Task: estimate the ML-r2SCAN with HSE06's shift result for amorphous (SiO2)0.455(La2O3)0.198(ZrO2)0.347 (remark: a learned potential made the glass; this method failed a lab check).
Answer: predicted Tauc band gap 5.67 eV

Task: estimate the ML-r2SCAN with HSE06's shift result for amorphous Ga47Sb11P7S35 (at.%) (remark: a learned potential made the glass; this method failed a lab check).
Answer: predicted Tauc band gap 1.14 eV

Task: estimate the ML-r2SCAN with HSE06's shift result for amorphous Si44Al35La21 oxide (remark: a learned potential made the glass; this method failed a lab check).
Answer: predicted Tauc band gap 6.54 eV

Q: What does ML-r2SCAN with HSE06's shift give for amorphous Ge32Sb14Te54 (at.%) (remark: a learned potential made the glass; this method failed a lab check)?
A: The predicted Tauc band gap is 0.47 eV.